| Compound | Space group | Theory | Remark | Magnetic moment [μB per atom] |
|---|---|---|---|---|
| BaCaPrBiO6 | P-1 | ML-r2SCAN+rVV10 | 4f moments left out | 0.00 |